# Values estimated by a neural network for materials that may not exist

With ML-r2SCAN+rVV10 with HSE06 band edges, we obtain for the Rh (111)/Sn-terminated SrSnO₃ (010) interface an n-type barrier height of 1.28 eV.
Calculations on CuI (110) (F4̄3m) on RbCaF₃ (110) (Pm3̄m) with ML-r2SCAN+rVV10 with HSE06 band edges yield a VBO (CuI − RbCaF₃) of 4.76 eV.
With ML-DFT-r2SCAN, we obtain for ScRu₂Sn (P4/mmm) a plasma frequency of 4.79 eV.
Calculations on Ca₃BiP (Pnma) with ML-DFT-HSE06 yield a high-frequency dielectric constant of 8.3.
Calculations on Ca₄GeS₅ (I4) (300 K) with ML-DFT-r2SCAN yield a k_L (no isotope scattering) of 2.45 W/(m·K).
With ML-RPBE, we obtain for the Al₂NbMo₂(001) surface (I4/mmm) an energy of nitrogen adsorption with the revised Perdew–Burke–Ernzerhof (RPBE) functional of -1.32 eV.
Calculations on BL CoBi₂O₃Br₂ with ML-r2SCAN+rVV10 (remark: this method failed a lab check) yield an ideal work of separation of 0.312 J m⁻².
With ML-r2SCAN+rVV10, we obtain for C18H10ClF3O3 (P-1) an estimated E_gap of 2.69 eV.
With ML-DFT-HSE06, we obtain for Na2Zr3O6(O2) (Cmcm) an ε_s of 12.9.
Calculations on Pt3In on AlN(0001) with ML-r2SCAN with HSE06 band edges (remark: this method failed a lab check) yield an n-type barrier height of 3.18 eV.
With ML-DFT-r2SCAN, we obtain for NiGe on top of AlGaAs₂ (001) an interfacial energy σ of 1.19 J m⁻².
With ML-r2SCAN, quasi-harmonic to first order, we obtain for Zr2SnSbRh2 (P-1) a direction-averaged linear expansion coefficient α_L(300 K) computed with the r2SCAN functional of 8.1 ppm/°C.
Calculations on the Ru (0001)/B-terminated MoB₂ (0001) interface with ML-r2SCAN+rVV10 (remark: this method failed a lab check) yield a work of separation W_sep of 4.69 J m⁻².
Calculations on amorphous aluminum yttrium lanthanum oxynitride (Y/(Al+Y+La) = 0.27, La/(Al+Y+La) = 0.1, N/(N+O) = 0.17) with an ML model of a learned potential yield a dens. of 4.07 g/cm³.
Calculations on K₃SrHf₂Ti₂O₁₂ (P4̄m2) with ML-r2SCAN, from the Fermi surface yield an average plasma frequency of 1.78 eV.
Calculations on a CoAl (110) (Pm3̄m)/MgMoO₄ (110) (C2/m) stack with ML-r2SCAN+rVV10 (remark: this method failed a lab check) yield a work of separation W_sep of 0.84 J m⁻².
With ML-DFT-r2SCAN, we obtain for amorphous SiO2/HfO2 with an oxide layer of 75% Ta and 25% Po (remark: a learned potential made the glass; this method failed a lab check; the HfO2 is largely crystalline) a threshold voltage shift ΔV_th of -0.675 V.
Calculations on C10H15LiO2S (P-1) with ML-r2SCAN+rVV10 yield an electron effective mass m* of 5.9 m_0.
Calculations on a-Si₀.₄₂Y₀.₃₂Sc₀.₂₆O₁.₇₁ with an ML model of a learned potential yield a dens. of 3.70 g/cm³.
With ML-DD-RSH-CAM, we obtain for Fe at the Nb position in columbite MgNb₂O₆ (remark: further charges may be stable) a (+/0) level relative to the valence band maximum of 1.14 eV.
Calculations on the InGaP₂(001) surface (P2₁) (from the bulk band edges) with ML-DFT-r2SCAN yield an E_vac − E_VBM of 5.23 eV.
With ML-DFT-r2SCAN, we obtain for the AgNiO₃(121) surface (Pnma) a surface energy σ of 1.01 J m⁻².
With ML-DFT-r2SCAN, we obtain for a-Zn₀.₈₁Sn₀.₁B₀.₀₇Si₀.₀₂O₁.₁₅ (remark: a learned potential made the glass) a low-frequency dielectric constant of 12.4.
With ML-DFT-r2SCAN, we obtain for CaAl₂SiSe₆ (Cmce) an estimated E_gap of 2.77 eV.
With ML-DFT-HSE06, we obtain for the BaY₂ZnS₅(101) surface (I4/mcm) (from the bulk band edges) an E_vac − E_VBM of 6.10 eV.
Calculations on amorphous As97Ta3 oxide with an ML model of a learned potential yield a dens. of 3.67 g/cm³.
Calculations on a-As₀.₁₅Sb₀.₄₉Te₀.₁₅Se₀.₂₁ with ML-DFT-r2SCAN (remark: a learned potential made the glass) yield a low-frequency dielectric constant of 39.0.
Calculations on the C₄H₆CoO₆(104̄) surface (P2₁/c) with ML-r2SCAN+U yield a surface energy σ of 0.28 J m⁻².
With ML-r2SCAN+rVV10, we obtain for a ZrN (100) (Fm3̄m)/ScAlN₂ (010) (Pmc2₁) [wurtzite (10-10)] stack, fit 2 (remark: this method failed a lab check) a work of separation W_sep of 1.64 J m⁻².
Calculations on the Os (0001)/Bi₂Te₃ monolayer junction with ML-r2SCAN+rVV10 with HSE06 band edges (remark: this method failed a lab check) yield an n-type barrier height of -0.68 eV.
With an ML model of a dielectric-dependent hybrid with spin–orbit coupling, we obtain for the SrHfO₃–K₀.₅Ag₀.₅NbO₃ heterointerface, (001) orientation, at the in-plane lattice constant of LaScO₃ (remark: this method failed a lab check) a VBO (SrHfO₃ − K₀.₅Ag₀.₅NbO₃) of -0.85 eV.
With ML-DD-RSH-CAM, we obtain for V on Mg's site in Mg2TeO (P3m1) (remark: further charges may be stable) a (+/0) level relative to the valence band maximum of 1.15 eV.